Machine-learning estimates, not calculations

Compound; Theory; Work of separation [J/m²]
Zr₃Si (110)/YPt₂ (110) interface; ML-predicted r²SCAN+rVV10; 4.18